Machine-learning estimates, not calculations

According to estimated HSE06, La on Zr's site next to interstitial Cr in HfZrO4 [Pc] (an ordered alloy) (remark: shallow levels aren't counted) has a 0/-1 level relative to the VBM of 3.9 eV.
According to ML-predicted r2SCAN, vacancy-mediated As diffusion in ZrO2 [P42/nmc] (tetragonal, on O's site, paired with a vacancy of O, charge +1) has an activation energy for migration of 2.08 eV.